Within ML-r²SCAN, quasi-harmonic to first order, monoclinic Ag2PoS3 (Cc) is found to have a mean linear thermal expansion at 300 K by r2SCAN of 13.6 10⁻⁶/K.

KCl (100) on a HfSiO4 (101) substrate was studied in ML-r²SCAN+rVV10 (remark: this method failed a lab check), where its work of separation equals 0.84 J/m².

Within ML-DFT-HSE06, triclinic C13H13AgN4O4S (P-1) is found to have a predicted band gap of 3.40 eV.

tetragonal Ca6Th2Sn3GeN12 (I-4) was studied in ML-DFT-r2SCAN, where its bulk modulus equals 108 GPa.